# A fitted model's guesses (not calculations)

When Y2HfGa6 (P6/mmm) is calculated with ML-r²SCAN, the Debye temperature is 359 K.
When SrFe(CO3)2 (Immm) is calculated with ML-r2SCAN+U, the Debye temperature is 430 K.
When CrPdGeO6 (P6/mmm) is calculated with ML-r2SCAN+U, the Debye temperature is 651 K.
We ran ML-r²SCAN on Nb7Mo5 (Cmmm) and found that its Debye temperature is 345 K.
We ran ML-r²SCAN on K4In2Sn3F24 (I-4) and found that its Debye temperature is 212 K.
When Ag6BiS6ClO22 (P222) is calculated with ML-r²SCAN, the Debye temperature is 238 K.
We ran ML-r²SCAN on La8Co2Zn (C2/m) and found that its Debye temperature is 147 K.
We ran ML-r²SCAN on Hf3TaPt4 (Cmmm) and found that its Debye temperature is 272 K.
When Hf2(SO4)3 (R-3) is calculated with ML-r2SCAN+U, the Debye temperature is 354 K.
When Sn2TeS6 (C2/m) is calculated with ML-r2SCAN+rVV10, the Debye temperature is 240 K.
We ran ML-r²SCAN on YZnAsPd8Pt4 (P1) and found that its Debye temperature is 249 K.
When Pd3Au2B (P-6m2) is calculated with ML-r²SCAN, the Debye temperature is 232 K.
We ran ML-r²SCAN on Ca2YAl4PtAu2 (P1) and found that its Debye temperature is 286 K.
When NiPtIrO6 (P-31c) is calculated with ML-r2SCAN+U, the Debye temperature is 423 K.
We ran ML-r²SCAN on TiTaAl2 (I4/mmm) and found that its Debye temperature is 416 K.
We ran ML-r²SCAN on Sr2Pt4Ge3Bi (P-4m2) and found that its Debye temperature is 178 K.
We ran ML-r²SCAN on Pt9Al2Hf (P4/mmm) and found that its Debye temperature is 314 K.
When Hf2O(PO4)2 (C2/m) is calculated with ML-r²SCAN, the Debye temperature is 440 K.
We ran ML-r²SCAN on NbSeP (Pnma) and found that its Debye temperature is 420 K.
We ran ML-r²SCAN on Be5Se4S (Immm) and found that its Debye temperature is 479 K.
We ran ML-r2SCAN+U on Fe2O2(AsO4) (P212121) and found that its Debye temperature is 472 K.
When MgNi3Ga2 (P4/mmm) is calculated with ML-r²SCAN, the Debye temperature is 373 K.
We ran ML-r²SCAN on Ba2Rh5Ge4 (Fmmm) and found that its Debye temperature is 292 K.
We ran ML-r²SCAN on RbTlO2 (R-3m) and found that its Debye temperature is 260 K.